Machine-learning estimates for possibly hypothetical materials (not simulated directly):

## BaMg2FeH8 (P-3m1)
ML-DFT-r2SCAN results
electronic contribution to the dielectric constant: 4.19

## Nb3AsP2Pb3O15 (C2/m, monoclinic)
ML-DFT-HSE06 results
electronic contribution to the dielectric constant: 4.47

## La2MgHfO6 (P21/c)
ML-DFT-r2SCAN results
electronic contribution to the dielectric constant: 4.34

## Ca2LaTa2AsO11 (R3, rhombohedral)
ML-DFT-r2SCAN results
clamped-ion permittivity ε∞ computed with the r2SCAN functional: 4.23

## Ba2CuInS4 (P-4m2, tetragonal)
ML-DFT-r2SCAN results
clamped-ion permittivity ε∞ computed with the r2SCAN functional: 5.97

## Ni7Pd5O16 (P-1)
ML-DFT-HSE06 results
electronic contribution to the dielectric constant: 8.2

## Na3Ag2Mo2O9 (P-1)
ML-DFT-HSE06 results
electronic contribution to the dielectric constant: 3.93

## Zn2ZrO4 (C2/m, monoclinic)
ML-DFT-r2SCAN results
electronic contribution to the dielectric constant: 3.98

## Mg2SbTiO6 (R3, rhombohedral)
ML-r²SCAN+U and HSE06 results
electronic contribution to the dielectric constant: 4.37

## Sn3Mo2O7 (Cc, monoclinic)
ML-r²SCAN+U and HSE06 results
electronic contribution to the dielectric constant: 6.63

## Sr3WO5Cl2 (Cmcm, orthorhombic)
ML-DFT-HSE06 results
electronic contribution to the dielectric constant: 3.02

## SrBi2Te4 (R-3m, rhombohedral)
ML-DFT-r2SCAN results
electronic contribution to the dielectric constant: 13.8

## Li2SrSiSe4 (P3121, trigonal)
ML-DFT-HSE06 results
electronic contribution to the dielectric constant: 4.80

## BaRa3S4 (Pm, monoclinic)
ML-DFT-r2SCAN results
clamped-ion permittivity ε∞ computed with the r2SCAN functional: 4.45

## AlIn3Ag4P4O18 (P21/c)
ML-DFT-HSE06 results
electronic contribution to the dielectric constant: 3.15

## CuZn2O3 (P-4m2, tetragonal)
ML-DFT-r2SCAN results
clamped-ion permittivity ε∞ computed with the r2SCAN functional: 5.49

## NaZnScS3 (Pmn21, orthorhombic)
ML-DFT-r2SCAN results
electronic contribution to the dielectric constant: 5.40

## Sm2MgAl2S3O4 (P21/m, monoclinic)
ML-DFT-HSE06 results
electronic contribution to the dielectric constant: 4.57

## B8S2N2O7 (P-1, triclinic)
ML-DFT-HSE06 results
electronic contribution to the dielectric constant: 2.92

## BiNbO4 (C2/c, monoclinic)
ML-DFT-r2SCAN results
electronic contribution to the dielectric constant: 6.10

## LiP7 (I41/acd, tetragonal)
ML-DFT-HSE06 results
electronic contribution to the dielectric constant: 7.10

## MnSb2Se4 (R-3m)
ML-PBEsol+U, on the structure from r²SCAN+rVV10 results
electronic contribution to the dielectric constant: 18.4

## Li3V2Ag3Te8 (P-43m, cubic)
ML-DFT-r2SCAN results
electronic contribution to the dielectric constant: 6.63

## YCrTeO6 (P-31c)
ML-r²SCAN+U and HSE06 results
electronic contribution to the dielectric constant: 3.81

## CsRbNaFeF6 (F-43m, cubic)
ML-r²SCAN+U and HSE06 results
electronic contribution to the dielectric constant: 2.20

## CoSeO4·H2O (C2/c)
ML-DFT-HSE06 results
electronic contribution to the dielectric constant: 2.89

## Sr13Nb4O23 (C2)
ML-DFT-r2SCAN results
electronic contribution to the dielectric constant: 3.66

## CaAl2TiO6 (Cc, monoclinic)
ML-DFT-r2SCAN results
electronic contribution to the dielectric constant: 3.69

## NaAlF4 (Cmcm, orthorhombic)
ML-DFT-HSE06 results
electronic contribution to the dielectric constant: 1.86

## MgZn3Sb6Te4S9 (P-1, triclinic)
ML-r²SCAN and r²SCAN+rVV10 results
electronic contribution to the dielectric constant: 11.2

## MnGe23O48 (C2, monoclinic)
ML-DFT-r2SCAN results
clamped-ion permittivity ε∞ computed with the r2SCAN functional: 3.12

## ordered Rb0.75Na0.25BaNbO4 (P-31c, trigonal)
ML-DFT-r2SCAN results
clamped-ion permittivity ε∞ computed with the r2SCAN functional: 3.56